Task: estimate the ML-r2SCAN meta-GGA result for Nb6C5 on GaAs(110).
Answer: specific interfacial energy 1.13 J/m^2